Calculated results with some random noise added

crystal & space group & case & theory & remark & result \\
\hline
aluminum nitride (AlN) & - & Zr–vacancy complex (Zr_{Al}–v_{Al}) & approximate HSE06 & v_Al can rearrange into a lower defect & binding energy (positive if they attract) (Zr_Al(+1) + v_Al(+1) → Zr_Al–v_Al(+2)) 0.02 eV \\
baddeleyite-type HfO2 & - & Ba–W complex (Ba_{Hf}–W_{Hf}) & approximate HSE06 & the host may rearrange around Ba_Hf(0) & binding energy (positive if they attract) (between neutral defects) 4.71 eV \\
zinc-blende ZnSe & F-43m & vacancy of Se next to interstitial H & approximate HSE06 & - & binding energy (positive if they attract) (Fermi level at the conduction band's bottom) 1.35 eV \\
C & Fd-3m & P on C's site next to interstitial H & approximate HSE06 & P_C–H_i(+2) is lower with its parts further apart & binding energy (positive if they attract) (P_C(+1) + H_i(+1) → P_C–H_i(+2)) -0.76 eV \\
molybdenite (MoS2) & #194 & C–Nb complex (C_{S}–Nb_{Mo}) & approximate HSE06 & - & binding energy (positive if they attract) (Fermi level at mid-gap) -0.27 eV \\
indium gallium zinc oxide (InGaZnO4) & #10 & W–F complex (W_{In}–F_{i}), modeled as an ordered alloy & approximate HSE06 & F_i can rearrange into a lower defect & binding energy (positive if they attract) (W_In(+2) + F_i(-1) → W_In–F_i(+1)) 1.37 eV \\
BN & F-43m & C on N's site next to a vacancy of B & approximate HSE06 & C_N–v_B(+1) can rearrange into a lower defect; C_N–v_B can rearrange into a lower defect & binding energy (positive if they attract) (Fermi level at the valence band's top) 1.83 eV \\
gallium phosphide (GaP) & - & v_{Ga}-mediated Ti_{Ga} diffusion, charge state -2 & approximate r²SCAN & - & migration barrier (in all three dimensions) 1.92 eV \\
4H-SiC & - & B–B complex (B_{C}–B_{C}) & approximate HSE06 & - & binding energy (positive if they attract) (B_C(-1) + B_C(-1) → B_C–B_C(-2)) -0.14 eV \\
rutile GeO2 & - & As–N complex (As_{Ge}–N_{O}) & approximate HSE06 & - & binding energy (positive if they attract) (As_Ge(+1) + N_O(0) → As_Ge–N_O(+1)) 0.21 eV \\
gallium antimonide (GaSb) & - & Be–vacancy complex (Be_{Ga}–v_{Ga}) & approximate HSE06 & at or just beyond a band edge in HSE06 & transition level above valence band (-3/-4) 0.85 eV \\
Si & - & Ge–Cu complex (Ge_{Si}–Cu_{i}) & approximate HSE06 & - & transition level above valence band (+1/0) 0.51 eV \\